Estimates for ideal, clean interfaces

1. CdP₂(100) [Pna2₁] deposited on TlBr(110) [Pm3̄m]: ML-estimated r²SCAN+rVV10 work of separation 0.6 J m⁻²
2. P3221 SiO2(01-11) on I4/mmm Li2CN2(101): ML-estimated r²SCAN+rVV10 work of separation 1.42 J m⁻²
3. Fm-3m Au(110) on P6/mmm MgB2(10-11): ML-estimated r²SCAN+rVV10 work of separation 2.35 J m⁻²
4. Cd(0001) [P6₃/mmc] deposited on PdCu₃(111) [Pm3̄m]: ML-estimated r²SCAN+rVV10 work of separation 2.26 J m⁻²
5. TiO(201̄) [C2/m] deposited on GaSb(100) [F4̄3m]: ML-estimated r²SCAN+rVV10 (remark: this method failed a lab check: work of separation) work of separation 1.51 J m⁻²
6. NbGa₃(001) [I4/mmm] deposited on Ag₂O(100) [Pn3̄m]: ML-estimated r²SCAN+rVV10 (remark: this method failed a lab check: work of separation) work of separation 3.02 J m⁻²
7. CaPdF₆(011̄2) [R3̄] deposited on CaTiO₃(001) [Pnma]: ML-estimated r²SCAN+rVV10 work of separation 1.02 J m⁻²
8. Pm-3m YMg(100) on Pnma SrNbO3(010): ML-estimated r²SCAN+rVV10 work of separation 2.04 J m⁻²
9. Nb(110)/N-ended ε-Fe2N-type Ta₂N(112̄1): ML-estimated r²SCAN+rVV10 (remark: this method has passed no lab check, and failed one on pairs that react) work of separation 3.83 J m⁻²
10. Nb₃Al₂C(100) [P4₁32] deposited on Al(100) [Fm3̄m]: ML-estimated r²SCAN+rVV10 work of separation 3.29 J m⁻²
11. Y₅Ge₃(101̄0) [P6₃/mcm] deposited on LaRh₂(110) [Fd3̄m]: ML-estimated r²SCAN+rVV10 work of separation 3.06 J m⁻²
12. Ti(0001)/B-ended aluminium diboride-type ZrB₂(0001): ML-estimated r²SCAN+rVV10 (remark: this method has passed no lab check, and failed one on pairs that react) work of separation 7.07 J m⁻²
13. TiAl(101) on KTaO3(110) (cubic perovskite structure): ML-estimated r²SCAN+rVV10 (remark: this method failed a lab check: a work of adhesion's change between two substrates) work of separation 1.62 J m⁻²
14. CuAl₂(110) [I4/mcm] deposited on Ag₂BaGeS₄(110) [I4̄2m]: ML-estimated r²SCAN+rVV10 (remark: this method failed a lab check: work of separation) work of separation 1.32 J m⁻²
15. Rh(001)/M′-fergusonite-type YTaO₄(1̄11): ML-estimated r²SCAN+rVV10 (remark: this method failed a lab check: a work of adhesion's change between two substrates) work of separation 1.39 J m⁻²
16. SrMg(110) [Pm3̄m] deposited on NdOCl(001) [P4/nmm]: ML-estimated r²SCAN+rVV10 (remark: this method failed a lab check: work of separation) work of separation 0.44 J m⁻²